Estimates, from a fitted model

Columns: ML-estimated band gap [eV]; ML-estimated fusion temperature [K]
Cu2ZnSnS1.05Se2.95 is 1.2 1100
GeS0.89Se0.11 (Pnma, no. 62) is 1.5 880
Cs0.09Na0.91SbSe2 is 1.4 840
Cs3Sb1.24Bi0.76Br9 is 2.4 930
Ti0.8Si0.2O2 is 3.3 1800
Ge0.1As0.9 is 0.9 770
Sc2Ge3Bi4Se9 is 0.61 1100
Fe2GeOS3 is 1.5 1300
Sr0.15Ca0.85FeO2 is 2.2 1800
Rb2SnBr5.27I0.73 is 2.2 760
GaP0.51Sb0.49 is 1.5 1100
BrC4IN2Se2 is 2.8 490
Ge0.8Sn0.2Se is 1.0 800
CdEr2O4 is 4.0 2100
Cc Na2CdSi2S6 is 3.3 1000
Pb0.7Na0.3Te0.45Se0.35S0.2 is 0.75 940
ZnNa2GeS4 is 3.2 1100
Ga0.3In0.7Sb is 0.27 820
Al4Sn0.6Si2.4O12 is 7.2 1900
HfTe4S is 0.30 1100
MoS0.46Se1.54 is 1.7 1500
Zn0.97Ca0.03O is 3.3 2000
Cd7Cr2C4N14 is 2.2 1300
Cu3Te3.94Se0.06P is 0.74 890
CuIn0.86Si0.14Se2 is 1.2 1200
BiGaY4S9 is 2.0 1500
K4CdBr0.9Cl5.1 is 5.4 840
AlKTe2 is 2.7 1100
Ta4K2O11 is 3.9 1900
KBaP3O9 is 7.5 1200
OsFeSr2O6 (P21/c, no. 14) is 1.1 1900
TlCeTe2 is 1.1 1400